Estimates, from a fitted model

# ML-estimated highest zone-centre phonon frequency [THz]; ML-estimated atomic volume [Å³]; ML-estimated bulk modulus B [gigapascals]
MoO8P2: 38.8 12.76 42.3
Cd3In2: 3.64 23.4 46.7
Ca4N4Zr: 19.6 16.76 95
Co3Sn0.1In1.9S2: 11.9 15.93 98
MnNdS3: 10.7 20.2 76
K3LiCr2O8: 28.9 15.73 29.5
MoO4Pb2: 22.7 16.36 43.5
NiRb2S4Te: 12.7 28.0 20.0
CsO3 (caesium ozonide): 35.6 21.4 15.9
MoGe0.4Si1.6: 12.8 13.74 202
Ni3As0.2P0.8: 12.5 11.12 197
NbTe3: 6.97 26.6 45.5
C2CrRb: 47.3 19.71 42.7
F6IrSr: 19.1 13.44 42.1
Eu2MgMnO6: 20.1 11.22 164
FFeS: 15.0 14.69 66